Estimated by a model fitted to DFT

* P-3m1 Zr5Te6(11-20) on Pmn21 AgCd2GaS4(100): ML-estimated r²SCAN+rVV10 (remark: this method failed a lab check: work of separation) interface separation energy 1.42 J/m^2
* scandium monotelluride (10-13) (P63/mmc) deposited on osmium(10-10) (P63/mmc): ML-estimated r²SCAN+rVV10 interface separation energy 3.61 J/m^2
* FeAl3Si2(110) (Pbcn) deposited on gallium fluoride (0001) (R-3c): ML-estimated r²SCAN+rVV10 (remark: this method failed a lab check: work of separation) interface separation energy 2.26 J/m^2
* Hf3AlN(010) (Cmcm) deposited on RbHgF3(110) (Pm-3m): ML-estimated r²SCAN+rVV10 (remark: this method failed a lab check: work of separation) interface separation energy 4.09 J/m^2